Learned estimates of DFT results for possibly hypothetical materials

Compound & Symmetry & Functional & Remark & Result \\
\hline
a-Si$_{0.84}$Al$_{0.16}$O$_{1.373}$N$_{0.365}$ & - & ML-r2SCAN+rVV10 & a learned potential made the glass & Young modulus 108 GPa \\
Pa$_{2}$SrSe$_{6}$ & P-31m & ML-r2SCAN+rVV10 & without LO-TO splitting & highest Γ-point phonon frequency 214 cm⁻¹ \\
LaY5Ti4 & P4/mmm & ML-r²SCAN & - & ω$_{p}$ 2.1 eV \\
BeZnMgSe$_{3}$ & Cm & ML-r2SCAN+rVV10 & - & predicted energy gap 3.0 eV \\